ML-r2SCAN+rVV10 with HSE06 band edges gives Cr(110) on BiOCl(001) (matlockite structure) a φBn of -0.1 eV.

ML-HSE gives Sm2YMn2AlO10 [C2/c] a high-frequency dielectric constant of 5.2.

ML-r2SCAN+rVV10 with HSE06 band edges gives interstitial H in WSeS [P-6m2] (remark: further charges may be stable) a donor level (0/+1) above Ev of 1.1 eV.

ML-r2SCAN+rVV10 gives Tl(0001)/1L BiOCl a rigid work of separation of 0.3 J m⁻².

ML-HSE gives the (112) surface of YScH2O2 [P-4m2] (from the bulk band edges) an ionization energy of 6.0 eV.

ML-r2SCAN+rVV10 with HSE06 band edges predicts that the point defect Li_Zn in CdZn4Te4Se [Imm2] (in the growth that favours it most) (remark: further charges may be stable) has a formation energy with the Fermi level at midgap of -0.1 eV.

ML-r²SCAN gives Hf5Hg2B8 [P-3m1] an E_form of -0.9 eV/atom.

ML-r²SCAN gives ScGa3O6 [R-3m] an estimated band gap of 3.2 eV.

ML-r²SCAN predicts that Al0.66Si0.21Ta0.1Sc0.03O1.7 glass (remark: a learned potential made the glass) has a per-atom formation energy of -3.1 eV/atom.

ML-r²SCAN predicts that PbPd4Ga3 [P-3m1] has a free-carrier plasma frequency of 5.9 eV.

ML-HSE predicts that Pa12WO33 [C2] has an estimated band gap of 4.0 eV.

ML-r2SCAN+rVV10 gives monolayer MoTe2 on NiTe2 a rigid work of separation of 0.3 J m⁻².

ML-r2SCAN+rVV10 predicts that ordered Mg0.75Zn0.25O [Pm-3m] has an estimated band gap of 3.0 eV.

ML-r2SCAN+rVV10 gives amorphous Hf70Y30 oxynitride with 23% N (remark: a learned potential made the glass) an energy of formation ΔEf of -3.3 eV/atom.

ML-r²SCAN gives Sc5Co2Ni [I4/mcm] a free-carrier plasma frequency of 1.9 eV.

ML-r2SCAN+rVV10 gives cubic ScPd3(110) on top of orthorhombic PtSi(100) (remark: this method failed a lab check) an ideal work of separation of 3.8 J m⁻².

ML-r2SCAN+rVV10 gives HgH20C15Br3N7 [Pmn2_1] an incompressibility of 14 GPa.

ML-r2SCAN+rVV10 predicts that RhOSb2 [Cmmm] has an E_form of -0.7 eV/atom.

ML-r²SCAN gives Ba3SiTe5 [P4/ncc] a shear modulus μ of 16 GPa.

ML-r²SCAN predicts that the amorphous SiO2/HfO2 interface with 3.6×10¹⁴ cations per cm² (50% Ta, 50% Nb) added as an oxide layer (remark: a learned potential made the glass; this method failed a lab check; the HfO2 is largely crystalline) has a gate threshold voltage shift of -0.22 V.

ML-r2SCAN on a learned potential's paths predicts that diffusion of interstitial Ni in Ge2Ni3Si [R-3m] (path: the easiest) has a migration energy barrier of 0.8 eV.

ML-r²SCAN predicts that the (010) surface of Sr2La3Y5Co5Cu5 [Cmmm] has a surface energy of 0.4 J m⁻².

ML-r2SCAN+U predicts that C5H11MnNO6 [Cc] has an E_form of -0.8 eV/atom.

ML-r2SCAN+rVV10 predicts that Al0.49Ta0.29Nb0.22O2.01 glass (remark: a learned potential made the glass) has a Young's modulus of 106 GPa.